Machine-learned estimates follow: all values approximate what the named method would give, and none is a calculation or measurement. Some random noise has been added.

For the binding energy (positive if they attract) (between neutral defects) of a nickel–antimony defect pair (Ni_Si–Sb_C) in 3C-SiC, ML-HSE yields 3.5 eV.
The ML-HSE result for the binding energy (positive if they attract) (between neutral defects) of the Ruᵢ–Feᵢ center in cubic ZnS is 1.5 eV.
Question: For a complex of a vanadium-for-Al substitution and a Br-for-O substitution in rhombohedral LaAlO3, what is the binding energy (positive if they attract) (between neutral defects) in ML-HSE? Answer: about -0.05 eV.
The binding energy (positive if they attract) (between neutral defects) obtained with ML-HSE for a Li–Cr defect pair (Li_Si–Cr_i) in silicon-I is 2.7 eV.
With the ML-HSE functional, the binding energy (positive if they attract) (between neutral defects) for the hydrogen–scandium complex (H_N–Sc_i) in beta-Si3N4 works out to 1.60 eV.
The ML-HSE functional places the trapping energy (energy released when the neutral cluster binds one more neutral interstitial) for the tantalum interstitial attached to a monovacancy with four Al substituted in its first shell in diamond cubic Si (Fd-3m) at about 2.2 eV.
The table lists the ML-r²SCAN interfacial work of separation (both surfaces relaxed, impurity retained by the one that binds it more strongly) for W(110) on CaF₂(111) with fluorine at 0.91 monolayer coverage trapped beneath the film (remark: not checked against measurements) as about 0.2 J/m².
Evaluating the binding energy of the complex (isolated defects minus complex) for neutral defects for a complex of a substitutional selenium impurity and a substitutional lanthanum impurity in α-germanium with ML-HSE gives 2.51 eV.
Applied to interstitial Au next to interstitial Ti in 2H-WS2 (P63/mmc), ML-HSE gives the pairing energy (neutral defects, energy released on pairing) as 0.6 eV.
